Estimates, from a fitted model

# ML-estimated band gap [electron volts]; ML-estimated thermal conductivity [W/(cm K)]; ML-estimated shear modulus [GPa]; ML-estimated bulk modulus [GPa]
RbCrSe3Hg, 1.23 0.0060 13 27
Sc0.5Fe0.5SbO4, 2.59 0.070 90 180
Cs3Bi1.17Sb0.83Br9, 2.40 0.0024 7.3 14
Mn0.99Sn0.01Te, 1.56 0.023 19 37
AgF0.9H0.1, 2.72 0.0073 11 61
Na2Ir0.81Ru0.19O3 (No. 12), 0.41 0.032 36 90
MgAs2S4, 2.20 0.019 16 25
Ni(HS)2, 1.75 0.050 19 30
AlGaCdSe4, 2.78 0.016 21 43
CaSmFe3O7, 1.82 0.034 71 160
In0.17Ga0.83Sb, 0.56 0.08 30 55
I-4c2 Gd2WO6, 4.08 0.028 60 140
F4Ti0.92V0.08, 3.99 0.022 22 24
LaZr0.2Ti0.8O3, 0.39 0.021 63 150
MnCd4Te4.75S0.25, 1.76 0.015 13 40
Tm1.98Pr1.02IrO7, 0.61 0.028 67 160
Mn4As2Br3, 2.16 0.017 15 26
BaSiTeS6, 2.66 0.009 14 29
Sb2PbNCl7, 3.11 0.0046 9 20
ScSiAgSe4, 1.72 0.009 20 47
Li6Be8O11, 7.61 0.10 79 100
Cs2Zr2Ag2Sb2O11, 3.21 0.015 50 110
Cd0.98Mg0.02Te, 1.57 0.034 14 41
Pnma Sr0.475Ba0.025TaS3, 1.26 0.016 25 47
NaCaCO3F, 6.78 0.026 26 59
Be2Zn3SiAg2Te8, 1.85 0.015 23 50
K2SrNb1.6Ta0.4O7, 3.45 0.017 56 100
AlNd3S6, 2.65 0.013 33 74
SnBrO, 2.82 0.015 15 26
melilite-type Eu2Be2SiO7, 3.42 0.061 79 160
Ge2Lu2Se3Te2, 0.81 0.010 21 42
Ru16B6Pb10O51, 0.87 0.023 48 120